Surrogate-model predictions for possibly hypothetical materials:

We ran ML-DFT-r2SCAN on Ni6IrPt (P4/mmm) and found that its bulk modulus is 230 GPa.
When amorphous tantalum-antimony-selenium-sulfur (32 at.% Ta, 30 at.% Sb, 12 at.% Se and 26 at.% S) is calculated with ML-r²SCAN+rVV10 (remark: a learned potential made the glass), the density is 7.9 g/cm³.